Rough figures, taken from calculations and perturbed at random

We ran approximate HSE06 on C on O's site next to S on O's site in monoclinic HfO2 in P21/c (remark: a level of C_O–S_O may be missing) and found that its (0/1+) donor level below the conduction band is 2.91 eV.
We ran approximate HSE06 on Nb on Zr's site next to interstitial H in monoclinic ZrO2 in P21/c and found that its pairing energy (positive means attraction) for Nb_Zr^{0} + H_i^{1-} → (Nb_Zr-H_i)^{1-} is 0.5 eV.